Estimated by a model fitted to DFT

Within ML-r2SCAN+rVV10, cubic Pd (100)/cubic GeTe (111) (remark: this method failed a lab check: work of separation) is found to have an ideal work of separation (W_sep) of 2.51 J/m².
Within ML-r2SCAN+rVV10, monoclinic Sr2B2O5 (001)/orthorhombic NdRhO3 (100) is found to have an ideal work of separation (W_sep) of 1.54 J/m².